# Estimates from a network trained on simulations for real and hypothetical materials

Calculations on Ac2La3NdTe3O18 (P21/c) with ML-r2SCAN+U (remark: without LO-TO splitting) yield a maximum zone-center phonon frequency (no LO-TO splitting) of 735 cm-1. With ML-r2SCAN with HSE06 band edges, we obtain for I on O's site in BaSr2O3 (Immm) (remark: further charges may be stable) a charge-state transition level (+/0) referenced to the VBM of 3.91 eV.